Compound; Symmetry; Functional; m_e* along c [m₀]
BiCd2LiF8; No. 65; ML-r2SCAN meta-GGA; 0.91
BaMnO2Br; Cmcm; ML-r2SCAN+U; 1.04
Ba2Ag2PbO2Se2; I4/mmm; ML-r2SCAN meta-GGA; 0.55
Al2BaSi2O8; No. 164; ML-r2SCAN meta-GGA; 0.52
RuInSbO6; No. 102; ML-r2SCAN meta-GGA; 7.7
C9H13N3O4; P-1; ML-r2SCAN+rVV10; 5.3
Bi2ZnMgBa; No. 36; ML-r2SCAN+rVV10; 0.43
ZnCO3; Pnma; ML-r2SCAN meta-GGA; 0.96
K3Zn(NO3)Cl4; Pnma; ML-r2SCAN meta-GGA; 16.6
FeGaZnO4; No. 5; ML-r2SCAN meta-GGA; 10.8
RTA (RbTiO5As); -; ML-r2SCAN meta-GGA; 3.3
RbSiIO6; P6322; ML-r2SCAN meta-GGA; 1.09
Ti3Pt4Mg2Sb2; I-42m; ML-r2SCAN meta-GGA; 1.37
AgY3SiS7; No. 173; ML-r2SCAN meta-GGA; 0.72
W4LuNa5O16; No. 15; ML-r2SCAN meta-GGA; 5.3
Ag2Rb4SbP; No. 38; ML-r2SCAN+rVV10; 0.53